Estimates, from a fitted model

For each compound: ML-estimated energy gap [eV]; ML-estimated bulk modulus [GPa]; ML-estimated formation enthalpy [eV/atom]
Gd2Bi6Br2O11: 2.2 72 -1.9
CsDyHg0.1Zn0.9S3: 3.2 32.2 -1.7
Zn3Mn2O7: 1.8 173 -1.8
Pt0.95Mn0.05O2: 1.3 210 -0.64
Mg0.3Mn0.7GeN2: 2.7 161 -0.52
KCu0.94Ag0.06SnSe3: 1.2 25.4 -0.68
EuHgGeS4: 2.3 41.4 -1.0
NdLu2ZnP7O19: 6.5 73 -2.9